Al$_2$GaP$_3$ in Cc, #9 / ML-r2SCANh / ε$_s$ 9.8
amorphous Si70P18Al12 oxynitride with 43% N / ML-r2SCAN+rVV10 (remark: a learned potential made the glass) / density (d) 2.74 g/cm³
film of orthorhombic NdScO$_3$(001) on cubic KNiF$_3$(110) / ML-r2SCAN+rVV10 (remark: this method failed a lab check) / interface separation energy 2.47 J/m²
I4/mcm Ni2B(110) on R-3m CuGaO2(01-12) / ML-r2SCAN+rVV10 with HSE06 band edges (remark: this method failed a lab check) / barrier height Φ$_{Bn}$ 1.00 eV
V16S15I in I-43m / ML-r2SCANh / estimated band gap E$_g$ 0.76 eV
trigonal Ti$_3$O(10$\bar{1}$0)/orthorhombic SrZnO$_2$(101) contact / ML-r2SCAN+rVV10 with HSE06 band edges (remark: this method failed a lab check) / barrier height Φ$_{Bn}$ 0.09 eV
DyRbS$_2$ in R$\bar{3}$m, #166, $\mathrm{Lu_{Dy}}$ / ML-r2SCAN+rVV10 with HSE06 band edges (remark: further charges may be stable; 4f levels left out) / (+/0) CTL above the VBM 0.03 eV
RhScZr$_2$ in Immm, #71 / ML-r²SCAN / modulus of rigidity 53 GPa
glassy Ge$_{0.19}$As$_{0.58}$Te$_{0.23}$ / ML-r2SCAN+rVV10 (remark: a learned potential made the glass) / elastic modulus (E) 28.8 GPa
O$_{11}$Ti$_4$Y$_2$ in C2/c, #15, $\mathrm{Pr_{Y}}$, under the most favorable growth conditions for the defect / ML-r2SCAN with HSE06 band edges (remark: further charges may be stable) / formation energy with the Fermi level at midgap 0.26 eV
Sr-terminated SrVO$_3$(001)–Ru(0001) interface / ML-r2SCAN+rVV10 (remark: this method failed a lab check) / work of interfacial separation per unit area 1.14 J/m²
TiB contact to Si(110) / ML-r2SCAN with HSE06 band edges (remark: this method failed a lab check) / barrier height Φ$_{Bn}$ 0.41 eV